- Be3Cr2W3O17 in P-1: ML-r2SCAN high-frequency dielectric constant ε_∞ (r2SCAN) 4.8
- Sr2Nb2O7 in C2/m: ML-r2SCAN high-frequency dielectric constant 3.2
- CsGd(SO4)2 in P-3: ML-HSE06 high-frequency dielectric constant 2.4
- Co3O3(VO4) in R3m: ML-HSE06 high-frequency dielectric constant 5.7
- Ti2O3Se in P2_1, #4: ML-HSE06, on the structure from r2SCAN+rVV10 electronic contribution to the relative permittivity at the HSE06 level 8
- AlGeS3 in R-3, #148: ML-HSE06, on the structure from optB86b-vdW electronic contribution to the relative permittivity at the HSE06 level 6.0
- NdRhO3 in R-3c, #167: ML-r2SCAN and HSE06 high-frequency dielectric constant 6.9
- ZnBeO2 in Pna2_1, #33: ML-HSE06 high-frequency dielectric constant 3.4
- AgGdSnSe4 in P21: ML-r2SCAN and r2SCAN+rVV10 high-frequency dielectric constant 7.9
- Sr2MgSi2O7 in P-42_1m, #113: ML-r2SCAN+U and HSE06 high-frequency dielectric constant 2.6
- BiHfNbS6 in P-31c, #163: ML-HSE06 high-frequency dielectric constant 11
- Be3Ga6Si2SnAs12 in P-31m, #162: ML-HSE06 high-frequency dielectric constant 11
- AgReO2F4 in P-42_1m, #113: ML-r2SCAN high-frequency dielectric constant ε_∞ (r2SCAN) 3.1
- In2IrO6 in P321: ML-HSE06 high-frequency dielectric constant 6.7
- high-pressure orthorhombic FeP4: ML-HSE06 high-frequency dielectric constant 15
- Li2SrSiSe4 in I-42m: ML-r2SCAN and r2SCAN+rVV10 high-frequency dielectric constant 5.1
- MgFe2O4 in Fd-3m: ML-HSE06, on the structure from r2SCAN+U high-frequency dielectric constant 4.3
- AgZnInSe3 in Cm, #8: ML-r2SCAN high-frequency dielectric constant 7.8
- La(SiN2)I in P2_1/m, #11: ML-r2SCAN high-frequency dielectric constant 5.1
- Sr4As14P3 in P21/c: ML-r2SCAN and r2SCAN+rVV10 high-frequency dielectric constant 9
- CdZn3S4 in P-43m: ML-r2SCAN high-frequency dielectric constant 5.5
- RbKSbF5 in Cmcm, #63: ML-HSE06 high-frequency dielectric constant 2.2
- Ba2SrMoO6 in P2_1/c, #14: ML-r2SCAN high-frequency dielectric constant 4.4
- BaLuAuSe3 in Cmcm, #63: ML-HSE06 high-frequency dielectric constant 7.0
- AcSc(BO3)2 in R-3, #148: ML-r2SCAN high-frequency dielectric constant 3.4
- RbZnAsO4 in P2_1, #4: ML-r2SCAN high-frequency dielectric constant 2.7
- CsRhS2 in R-3m, #166: ML-r2SCAN high-frequency dielectric constant 9
- Mg3Ni3P4O16 in P-1, #2: ML-HSE06 high-frequency dielectric constant 2.9
- BaSiTeS2O10 in C2/m, #12: ML-r2SCAN high-frequency dielectric constant 3.1
- CrO3 in P21/c: ML-r2SCAN high-frequency dielectric constant 3.8
- C17H14N2O in P-1: ML-r2SCAN high-frequency dielectric constant ε_∞ (r2SCAN) 3.1
- BaZr2PdSeS6 in C2/m, #12: ML-HSE06 high-frequency dielectric constant 7.6